| formula | space group | theory | DOS effective mass m<sub>d</sub>* of the conduction band [m_0] |
|---|---|---|---|
| Na<sub>3</sub>CeUTiCl<sub>12</sub> | Iba2 | ML-r2SCAN+U | 12 |